# Machine-learning estimates for known or invented materials

Compound  Space group  Method  Modulus of rigidity (G) [GPa]
triclinic magnesium strontium selenide Mg₂SrSe₃  P1, triclinic  ML-DFT-r2SCAN  18.4
monoclinic GaO₃Sb  Cc, monoclinic  ML-r2SCAN+rVV10  33.7
tetragonal tin tungsten oxide SnWO₃  P4mm, tetragonal  ML-r2SCAN+rVV10  52
orthorhombic rhenium silicide ReSi₂  Fddd, orthorhombic  ML-DFT-r2SCAN  116
orthorhombic magnesium tin selenide Mg₂SnSe₄  Pnma, orthorhombic  ML-r2SCAN+rVV10  23.6
monoclinic scandium nickel aluminum carbide Sc₃NiAl₂C  C2/m, monoclinic  ML-DFT-r2SCAN  65
tetragonal Ti-W-In compound Ti₂WIn  P4/mmm, tetragonal  ML-r2SCAN+rVV10  71
W2Co21B6  C2/m  ML-DFT-r2SCAN  114
C12H8CdRu2Tl5  P-1  ML-r2SCAN+rVV10  11.2
orthorhombic hafnium titanium zinc nitride HfTiZnN  Cmcm, orthorhombic  ML-DFT-r2SCAN  113
TaNi2Mo  Cmcm  ML-DFT-r2SCAN  99
orthorhombic Rh-Mg-Ga compound Rh₂MgGa  Pmmn, orthorhombic  ML-DFT-r2SCAN  80
monoclinic cesium thallium chloride Cs₅TlCl₆  C2/m, monoclinic  ML-r2SCAN+rVV10  6.2
orthorhombic scandium palladium silicide Sc₆Pd₅Si  Cmmm, orthorhombic  ML-DFT-r2SCAN  38.2
tetragonal calcium cadmium sulfide Ca₄CdS₅  I4̄m2, tetragonal  ML-DFT-r2SCAN  12.6
Sc2Mn7Ni14SeS21  Imm2  ML-r2SCAN+rVV10  35.6
monoclinic calcium manganese uranium oxide Ca₂MnUO₆  P2₁/m, monoclinic  ML-r2SCAN+U  56
orthorhombic B₂LiMg₂  Immm, orthorhombic  ML-r2SCAN+rVV10  48.5
monoclinic Cu₃Li₄O₁₆Te₂Zr₃  Cm, monoclinic  ML-r2SCAN+U  53
tetragonal Nb-W-Mo compound Nb₄WMo₅  P4/mmm, tetragonal  ML-DFT-r2SCAN  93
monoclinic sodium hafnium fluoride Na₅Hf₂F₁₃  C2/m, monoclinic  ML-DFT-r2SCAN  23.2
orthorhombic GeP₃Pt₁₂Zr₈  Pmm2, orthorhombic  ML-DFT-r2SCAN  71
NbNiMg  Amm2  ML-DFT-r2SCAN  58
tetragonal Pr-Mg-Pt compound Pr₂₄Mg₇Pt  P4/mmm, tetragonal  ML-DFT-PBEsol  18.1